CrV2SnO6 in R3 | ML-r2SCAN+U | hole mass: 6 mₑ
strontium(111) on a strontium hafnate (001) (orthorhombic perovskite type) substrate | ML-r2SCAN+rVV10 with HSE06 band edges | Schottky barrier Φn: 0.9 eV
orthorhombic MgBeSe2 in Pmn21, Mg–Be exchange defect, charge: 0 | ML-r2SCAN+rVV10 | formation energy of a close antisite pair: -0.2 eV
orthorhombic V2O5 in Pnma, Mo substituting for vanadium | ML-HSE06 hybrid DFT (remark: further charges may be stable) | (0/1+) charge transition level above the VBM: 2.7 eV
molybdenum ditelluride (0001) [P63/mmc] with a bismuth telluride (0001) [R-3m] overlayer, fit 2 | ML-r2SCAN+rVV10 (remark: this method failed a lab check) | work of separation W_sep: 0.3 J m⁻²
Fm-3m Au(111) on R-3m RbPrSe2(10-14) | ML-r2SCAN+rVV10 with HSE06 band edges (remark: this method failed a lab check; 4f levels left out) | Schottky barrier Φn: 1.0 eV
tetragonal PuS in P4/nmm, S–Pu exchange defect, charge: 0 | ML-r2SCAN meta-GGA | formation energy of a close antisite pair: 7.2 eV
PbTa on a silica substrate | ML-r2SCAN meta-GGA (remark: a learned potential made the glass) | unrelaxed work of separation: 0.1 J m⁻²
TaZn2Ge3Rh6 in C2 | ML-r2SCAN meta-GGA | B0: 201 GPa
Ra2CdS3 in Pnma | ML-r2SCAN meta-GGA | ε∞ (r2SCAN): 5.0
1L phosphorene contacted by antimony(01-12) | ML-r2SCAN+rVV10 | unrelaxed work of separation W_sep: 0.4 J m⁻²
47Al2O3–30Sc2O3–23Ta2O5 glass (mol%) | an ML model of a learned potential | density ρ: 4.7 g cm⁻³
CaGaNpO6 in P-31c | ML-r2SCAN meta-GGA | electron effective mass: 31 mₑ
triclinic Sr2MnCuGeO7 in P-1 | ML-r2SCAN meta-GGA | high-frequency dielectric constant: 5.3
monolayer phosphorene on HfSiS | ML-r2SCAN+rVV10 with HSE06 band edges (remark: this method failed a lab check) | Schottky barrier Φn: 0.8 eV
CuMgAlTe3 in P-3m1 | ML-r2SCAN+rVV10 | predicted energy band gap: 0.1 eV